Surrogate-model predictions

{"formula": "P6/mmm ScB2(11-20) on Fd-3m Si(100)", "xc": "ML-predicted r2SCAN+rVV10", "remark": "this method failed a lab check: work of separation", "work of separation [J m-2]": 2.9}
{"formula": "orthorhombic NbB (010)/orthorhombic Cs2S3 (110)", "xc": "ML-predicted r2SCAN+rVV10", "remark": "this method failed a lab check: work of separation", "work of separation [J m-2]": 1.5}